Task: estimate the ML-r2SCAN+rVV10 result for CaSb2O4 [#135].
Answer: energy separation between the two highest valence bands 0.00 eV